# Machine-learning estimates for materials that may not exist (not first-principles results)

With ML-HSEsol, we obtain for Ga2NP in Fdd2, no. 43 a total (electronic + ionic) dielectric constant of 11.4. With ML-r2SCAN and r2SCAN+rVV10, we obtain for CuMg2AlTe4 in I-42m a total (electronic + ionic) dielectric constant of 8.4. With ML-DFT (r2SCAN), we obtain for CdSe2Zn in P42/mnm, no. 136 a total (electronic + ionic) dielectric constant of 9.6. Calculations on BaF7Ta in P-1, no. 2 with ML-DFT (r2SCAN) yield a total (electronic + ionic) dielectric constant of 9.2.